Machine-learning estimates, not calculations

Task: estimate the ML-HSE06 result for a nearest-neighbor pair of Sc on the La site and an Ag_La substitution in rhombohedral LaAlO3 (remark: shallow levels aren't counted).
Answer: position of the -1/-2 level above the VBM 1.15 eV